{"formula": "tetragonal Fe3CrAs4 (001)", "sg": "P-42m", "xc": "ML-r2SCAN", "work function Φ [eV]": 5.12}
{"formula": "bilayer VAgP2Se6", "xc": "ML-r²SCAN+rVV10", "remark": "this method failed a lab check", "separation work [J m-2]": 0.263}